Machine-learning estimates, not calculations

[ML-predicted HSE06] ferroelectric orthorhombic HfO₂, Be-Sn pair (Be_{Hf}–Sn_{Hf}) (remark: shallow levels aren't counted): transition level above valence band (0/-2) = 1.45 eV
[surrogate HSE06] α-SnO (P4/nmm), Te on O's site next to interstitial Na: binding energy (positive if they attract) (Te_O(0) + Na_i(+1) → Te_O–Na_i(+1)) = 0.19 eV
[estimated HSE06] alpha-quartz SiO₂ (#154), C-C pair (C_{Si}–Cᵢ): binding energy (positive if they attract) (C_Si(0) + C_i(-1) → C_Si–C_i(-1)) = 2.03 eV
[surrogate HSE06] monoclinic ordered Hf₀.₅Zr₀.₅O₂ (#7), B-Cd pair (B_{Hf}–Cd_{Hf}), atomically ordered alloy (remark: shallow levels aren't counted): transition level above valence band (0/-1) = 1.06 eV
[ML-predicted HSE06] zinc-blende AlAs, C-Mg pair (C_{Al}–Mg_{Al}) (remark: shallow levels aren't counted): transition level above valence band (0/-2) = 1.96 eV
[ML-predicted HSE06] diamond cubic Si (#227), Se-Be pair (Se_{Si}–Beᵢ): binding energy (positive if they attract) (between neutral defects) = 0.87 eV
[ML-predicted HSE06] 3C-SiC, Mn on C's site next to Ni on C's site: binding energy (positive if they attract) (Mn_C(0) + Ni_C(0) → Mn_C–Ni_C(0)) = 1.16 eV
[ML-r²SCAN] AlN (P63mc), Pt migration by the interstitial mechanism, wurtzite, charge +2: migration barrier = 1.6 eV
[ML-estimated HSE06] tungstenite (WS₂) (#194), Al-H pair (Al_{W}–Hᵢ): binding energy (positive if they attract) (between neutral defects) = 1.99 eV
[ML-estimated HSE06] m-ZrO₂, N-vacancy pair (N_{O}–v_{Zr}): binding energy (positive if they attract) (N_O(+1) + v_Zr(-1) → N_O–v_Zr(0)) = 4.45 eV
[estimated HSE06] tetragonal GeO₂, Ge-C pair (Ge_{O}–Cᵢ) (remark: shallow levels aren't counted): transition level below conduction band (-1/-2) = 0.05 eV
[surrogate r²SCAN] orthorhombic NiSi (#62), Si-vacancy-assisted migration of Si-site H: migration barrier = 1.04 eV
[ML-HSE06] wurtzite GaN (P63mc), Mg on Ga's site next to interstitial Co: binding energy (positive if they attract) (Mg_Ga(-1) + Co_i(+1) → Mg_Ga–Co_i(0)) = 0.77 eV
[ML-estimated HSE06] 2H-MoS₂ (#194), N-vacancy pair (N_{S}–v_{S}) (remark: shallow levels aren't counted): transition level above valence band (-1/-2) = 1.03 eV
[estimated r²SCAN] Ga2O3 (C2/m), Sr migration by the vacancy mechanism, β-phase, on Ga's site, paired with a vacancy of Ga, charge -4: migration barrier = 2.36 eV
[ML-HSE06] cubic GaP, F-F pair (F_{P}–F_{P}) (remark: shallow levels aren't counted): transition level above valence band (-1/-2) = 2.04 eV
[surrogate HSE06] cubic BAs (#216), N-N pair (N_{As}–Nᵢ) (remark: shallow levels aren't counted): transition level above valence band (0/-1) = 0.59 eV
[ML-HSE06] diamond-cubic Ge (#227), Se-K pair (Se_{Ge}–Kᵢ) (remark: shallow levels aren't counted): transition level above valence band (+3/+1) = 0.4 eV
[ML-predicted HSE06] bixbyite In₂O₃, Ca-S pair (Ca_{In}–S_{O}) (remark: shallow levels aren't counted): transition level above valence band (+3/+1) = 1.34 eV
[ML-estimated r²SCAN] zinc-blende ZnSe (#216), interstitial Ta (Taᵢ) diffusion, q = 0: migration barrier = 1.2 eV
[estimated r²SCAN] zircon-type ZrSiO₄ (#141), interstitial Al (Alᵢ) diffusion, q = +1: migration barrier = 1.3 eV
[estimated HSE06] cubic C (#227), B-F pair (B_{C}–Fᵢ): binding energy (positive if they attract) (between neutral defects) = 0.28 eV
[estimated HSE06] wurtzite ZnO, Ca-Cu pair (Ca_{Zn}–Cuᵢ): binding energy (positive if they attract) (Ca_Zn(0) + Cu_i(+2) → Ca_Zn–Cu_i(+2)) = 0.14 eV
[ML-predicted HSE06] 2H-WSe2 (P63/mmc), Zr on W's site next to Zr on W's site (remark: shallow levels aren't counted): transition level above valence band (0/-1) = 0.15 eV
[ML-HSE06] c-BN, La-W pair (La_{B}–W_{B}): binding energy (positive if they attract) (La_B(0) + W_B(0) → La_B–W_B(0)) = 0.73 eV
[surrogate HSE06] fluorite CaF₂, O-Cu pair (O_{F}–Cuᵢ) (remark: shallow levels aren't counted): transition level above valence band (+3/+2) = 0.97 eV
[surrogate HSE06] β-Si₃N₄, Al-Al pair (Al_{Si}–Al_{Si}): binding energy (positive if they attract) (Al_Si(0) + Al_Si(0) → Al_Si–Al_Si(0)) = 0.31 eV
[ML-predicted HSE06] anatase TiO₂ (#141), La-Y pair (La_{Ti}–Y_{Ti}) (remark: shallow levels aren't counted): transition level above valence band (+2/+1) = 0.79 eV
[ML-estimated HSE06] MgO (Fm-3m), interstitial H next to interstitial Mn: binding energy (positive if they attract) (Fermi level at mid-gap) = 0.22 eV
[ML-HSE06] cubic GaAs, O-N pair (O_{As}–Nᵢ): binding energy (positive if they attract) (O_As(+1) + N_i(0) → O_As–N_i(+1)) = 1.06 eV
[surrogate HSE06] hexagonal La₂O₃ (#164), C-F pair (C_{La}–F_{O}): binding energy (positive if they attract) (Fermi level at the conduction band's bottom) = 1.08 eV
[ML-predicted HSE06] alpha-Al2O3 (R-3c), Y on Al's site next to interstitial H (remark: shallow levels aren't counted): transition level above valence band (+1/-1) = 5.42 eV